compound & functional & remark & unrelaxed work of separation [J/m²] \\
\hline
a-Al$_2$O$_3$ with a NiPd metal gate, with 7 O/nm² at the interface & ML-r2SCAN & a learned potential made the glass & 1.91 \\
a-HfSiO$_4$ with a crystalline Sn$_3$AlN$_4$ metal gate & ML-r2SCAN & a learned potential made the glass & 0.96 \\
a-ZrO$_2$ with a Pb$_3$Mo metal gate & ML-r2SCAN & a learned potential made the glass & 0.33 \\
a-HfO$_2$ with a CrHf metal gate & ML-r2SCAN & a learned potential made the glass & 3.68 \\
Mo3Ru on amorphous SiO2 & ML-r2SCAN & a learned potential made the glass & 1.61 \\
a-Al$_2$O$_3$ with an Au$_3$Be metal gate, with 4.5 O/nm² at the interface & ML-r2SCAN & a learned potential made the glass & 3.35 \\
a-HfO$_2$ with a V$_3$Ni metal gate & ML-r2SCAN & a learned potential made the glass & 3.15 \\
a-ZrO$_2$ with a crystalline WZrN$_2$ metal gate & ML-r2SCAN & a learned potential made the glass & 1.66 \\
a-ZrO$_2$ with a crystalline MoC metal gate & ML-r2SCAN & a learned potential made the glass & 1.93 \\
a-HfO$_2$ with a crystalline Ti$_3$Mo metal gate & ML-r2SCAN & a learned potential made the glass & 4.04 \\
a-HfSiO$_4$ with a crystalline Sn metal gate & ML-r2SCAN & a learned potential made the glass & 0.26 \\
a-Al$_2$O$_3$ with a CdMg metal gate & ML-r2SCAN & a learned potential made the glass & 1.41 \\